Machine-learning estimates, not calculations

formula, space group, system, method, remark, result
4H-SiC, P63mc, tin–fluorine complex (Sn_C–F_C), ML-hybrid DFT (HSE06), -, "complex binding energy (F_C′ + Sn_C^{×} ⇌ (F_C-Sn_C)′, isolated defects minus complex) 1.87 eV"
monoclinic ordered Hf0.5Zr0.5O2, Pc, "silicon–lithium complex (Si_O–Li_Hf), modeled as an ordered alloy", ML-predicted hybrid DFT (HSE06), -, "complex binding energy (neutral defects, isolated defects minus complex) 7.74 eV"
CaF2, Fm-3m, Sc on Ca's site next to Ti on Ca's site, ML-estimated hybrid DFT (HSE06), -, "complex binding energy (neutral defects, isolated defects minus complex) 0.46 eV"
zinc-blende GaSb, F-43m, Zn on Ga's site next to interstitial C, ML-estimated hybrid DFT (HSE06), shallow levels aren't counted, (+1/−1) CTL above the VBM 0.3 eV
diamond (C), -, nitrogen–oxygen complex (N_i–O_C), estimated hybrid DFT (HSE06), -, "complex binding energy (EF at the VBM, isolated defects minus complex) 2.47 eV"
wurtzite BeO, P63mc, Si on Be's site next to interstitial Cr, ML-hybrid DFT (HSE06), shallow levels aren't counted, (+3/+2) CTL below the CBM 5.84 eV
tungstenite (WS2), P63/mmc, chromium–boron complex (Cr_i–B_W), ML-hybrid DFT (HSE06), -, "complex binding energy (B_W′ + Cr_i^{••} ⇌ (B_W-Cr_i)^{•}, isolated defects minus complex) 1.86 eV"
monoclinic HfO2, P21/c, As on Hf's site next to Sn on Hf's site, ML-hybrid DFT (HSE06), -, "complex binding energy (As_Hf′ + Sn_Hf′′ ⇌ (As_Hf-Sn_Hf)′′′, isolated defects minus complex) 0 eV"
A-type La2O3, -, silicon–carbon complex (Si_O–C_La), ML-hybrid DFT (HSE06), -, "complex binding energy (C_La′ + Si_O′′ ⇌ (C_La-Si_O)′′′, isolated defects minus complex) 3.08 eV"
2H-MoS2, P63/mmc, magnesium–bromine complex (Mg_Mo–Br_S), ML-hybrid DFT (HSE06), -, "complex binding energy (Br_S^{•} + Mg_Mo′′ ⇌ (Br_S-Mg_Mo)′, isolated defects minus complex) 1.27 eV"
monoclinic Ga2O3, -, magnesium–lanthanum complex (Mg_Ga–La_Ga), ML-predicted hybrid DFT (HSE06), -, "complex binding energy (La_Ga^{×} + Mg_Ga^{×} ⇌ (La_Ga-Mg_Ga)^{×}, isolated defects minus complex) 0.38 eV"
β-Si3N4, -, phosphorus–germanium complex (P_Si–Ge_Si), surrogate hybrid DFT (HSE06), shallow levels aren't counted, (−3/−5) CTL above the VBM 5.65 eV
bixbyite In2O3, -, hafnium–arsenic complex (Hf_In–As_In), ML-predicted hybrid DFT (HSE06), -, "complex binding energy (neutral defects, isolated defects minus complex) 0.25 eV"
2H-WSe2, P63/mmc, La on W's site next to O on Se's site, estimated hybrid DFT (HSE06), shallow levels aren't counted, (−1/−2) CTL above the VBM 1.06 eV
monoclinic ZrO2, P21/c, C on O's site next to interstitial Cl, estimated hybrid DFT (HSE06), -, "complex binding energy (C_O^{•} + Cl_i^{×} ⇌ (C_O-Cl_i)^{•}, isolated defects minus complex) 1.85 eV"
alpha-quartz GeO2, -, lithium–carbon complex (Li_i–C_O), estimated hybrid DFT (HSE06), shallow levels aren't counted, (+2/+1) CTL above the VBM 1.68 eV